Al9In3As2P10 (space group P-1) | ML-r²SCAN+rVV10 | shear elastic modulus: 43.0 GPa
Tl(0001) on Ga2O3(100) (β-gallia structure) | ML-r²SCAN+rVV10 with HSE06 band edges | n-type Schottky barrier: 0.19 eV